# Estimates from a network trained on simulations for materials that may not exist (not calculations)

We ran ML-r2SCAN+rVV10 with HSE06 band edges on a NbIr(110) (P4/mmm) contact on Ga$_{2}$AsP(100) (P$\bar{4}$m2) [zincblende (110)] (remark: this method failed a lab check) and found that its E$_{c}$ − E$_{F}$ at the interface is 0.89 eV.